Predictions of a model fitted to DFT:

[ML-r2SCAN+rVV10] CsCrF4 (space group P4/mbm, #127): bulk modulus B0 = 53 GPa